Formula  Symmetry  System  Method  Result
strontium tin iodide (Sr4SnI4)  No. 12  300 K  ML-r2SCAN+rVV10  lattice thermal conductivity κ_pure of isotopically pure material 1.00 W/(m K)
Cd2Si2AsP3  C2  -  ML-r²SCAN  direction-averaged phonon thermal conductivity of the isotopically pure crystal at room temperature from the Boltzmann transport equation with r2SCAN 10.7 W/(m K)
potassium copper oxide (K2Cu2O3)  No. 141  300 K  ML-r²SCAN  lattice thermal conductivity κ_pure of isotopically pure material 3.3 W/(m K)
Pa4Cs8Se16S5  No. 64  -  ML-r2SCAN+rVV10  direction-averaged phonon thermal conductivity of the isotopically pure crystal at room temperature from the Boltzmann transport equation with r2SCAN 0.45 W/(m K)
ZrMo2O8 (zirconium molybdate)  No. 15  temperature: 300  ML-r2SCAN+rVV10  direction-averaged phonon thermal conductivity of the isotopically pure crystal at room temperature from the Boltzmann transport equation with r2SCAN 2.98 W/(m K)
LaCsP2S6  No. 14  -  ML-r2SCAN+rVV10  direction-averaged phonon thermal conductivity of the isotopically pure crystal at room temperature from the Boltzmann transport equation with r2SCAN 0.80 W/(m K)
Os2Al2Si  I4mm  at 300 K  ML-r²SCAN  lattice thermal conductivity κ_pure of isotopically pure material 16.7 W/(m K)
BeBr2 (beryllium bromide)  No. 72  300 K  ML-r2SCAN+rVV10  lattice thermal conductivity κ_pure of isotopically pure material 2.53 W/(m K)
Bi2DyO4Cl  No. 123  300 K  ML-r²SCAN  lattice thermal conductivity κ_pure of isotopically pure material 6.7 W/(m K)
cesium rubidium silver arsenide (Cs2RbAg3As2)  No. 2  -  ML-r2SCAN+rVV10  direction-averaged phonon thermal conductivity of the isotopically pure crystal at room temperature from the Boltzmann transport equation with r2SCAN 0.57 W/(m K)
Sr3Sb4O9  No. 146  temperature: 300  ML-r²SCAN  direction-averaged phonon thermal conductivity of the isotopically pure crystal at room temperature from the Boltzmann transport equation with r2SCAN 0.75 W/(m K)
Tl5Sc2La3Si5S20  No. 100  -  ML-r2SCAN+rVV10  direction-averaged phonon thermal conductivity of the isotopically pure crystal at room temperature from the Boltzmann transport equation with r2SCAN 0.48 W/(m K)
Bi2Cu3PdO7  P2/m  at 300 K  ML-r²SCAN  lattice thermal conductivity κ_pure of isotopically pure material 6.1 W/(m K)
InNd3Cs3Sb3P6O30  No. 7  300 K  ML-r²SCAN  lattice thermal conductivity κ_pure of isotopically pure material 1.11 W/(m K)
Pb2UO5  C2/c  at 300 K  ML-r²SCAN  lattice thermal conductivity κ_pure of isotopically pure material 1.33 W/(m K)
lithium indium gallium iodide (LiInGaI3)  No. 11  300 K  ML-r2SCAN+rVV10  lattice thermal conductivity κ_pure of isotopically pure material 0.39 W/(m K)
cadmium beryllium telluride (CdBeTe2)  No. 33  -  ML-r²SCAN  direction-averaged phonon thermal conductivity of the isotopically pure crystal at room temperature from the Boltzmann transport equation with r2SCAN 5.9 W/(m K)
SrMgAsO4F  No. 15  300 K  ML-r²SCAN  lattice thermal conductivity κ_pure of isotopically pure material 1.88 W/(m K)
Bi2TmO4I  No. 123  300 K  ML-r²SCAN  lattice thermal conductivity κ_pure of isotopically pure material 5.5 W/(m K)
magnesium tin phosphide (MgSnP2)  No. 122  -  ML-r2SCAN+rVV10  direction-averaged phonon thermal conductivity of the isotopically pure crystal at room temperature from the Boltzmann transport equation with r2SCAN 20.6 W/(m K)
strontium aluminum niobium oxide (SrAlNbO5)  No. 15  300 K  ML-r2SCAN+U  lattice thermal conductivity κ_pure of isotopically pure material 3.7 W/(m K)
ordered Cs0.5Rb0.5Bi  No. 14  temperature: 300  ML-r²SCAN  direction-averaged phonon thermal conductivity of the isotopically pure crystal at room temperature from the Boltzmann transport equation with r2SCAN 0.249 W/(m K)
calcium hafnium tin sulfide (CaHf2SnS6)  No. 11  temperature: 300  ML-r2SCAN+rVV10  direction-averaged phonon thermal conductivity of the isotopically pure crystal at room temperature from the Boltzmann transport equation with r2SCAN 1.90 W/(m K)
strontium indium phosphide (SrInP)  No. 156  -  ML-r2SCAN+rVV10  direction-averaged phonon thermal conductivity of the isotopically pure crystal at room temperature from the Boltzmann transport equation with r2SCAN 4.5 W/(m K)
MgF2 (magnesium fluoride)  No. 164  temperature: 300  ML-r2SCAN+rVV10  direction-averaged phonon thermal conductivity of the isotopically pure crystal at room temperature from the Boltzmann transport equation with r2SCAN 18.5 W/(m K)
Ga2HgSiAs4  No. 82  300 K  ML-r²SCAN  lattice thermal conductivity κ_pure of isotopically pure material 4.9 W/(m K)
ordered GeSe0.5S0.5  No. 2  -  ML-r2SCAN+rVV10  direction-averaged phonon thermal conductivity of the isotopically pure crystal at room temperature from the Boltzmann transport equation with r2SCAN 4.1 W/(m K)
HoSi3PtN2O8  No. 2  temperature: 300  ML-r²SCAN  direction-averaged phonon thermal conductivity of the isotopically pure crystal at room temperature from the Boltzmann transport equation with r2SCAN 4.8 W/(m K)
In2MnPo2TeO  No. 3  300 K  ML-r2SCAN+rVV10  lattice thermal conductivity κ_pure of isotopically pure material 1.61 W/(m K)
Ca4TiAs4  P-43n  -  ML-r2SCAN+rVV10  direction-averaged phonon thermal conductivity of the isotopically pure crystal at room temperature from the Boltzmann transport equation with r2SCAN 2.77 W/(m K)
mercury aluminum tin arsenide (HgAl2SnAs4)  No. 121  -  ML-r2SCAN+rVV10  direction-averaged phonon thermal conductivity of the isotopically pure crystal at room temperature from the Boltzmann transport equation with r2SCAN 5.5 W/(m K)
V3InSb2Pt3S18  No. 12  -  ML-r2SCAN+rVV10  direction-averaged phonon thermal conductivity of the isotopically pure crystal at room temperature from the Boltzmann transport equation with r2SCAN 7.1 W/(m K)